Surrogate-model predictions

cubic HfRu(110)/monoclinic La2Si2O7(011) interface / ML-r2SCAN+rVV10 (remark: this method failed a lab check: work of separation) / ideal work of separation (W_sep) 1.34 J/m^2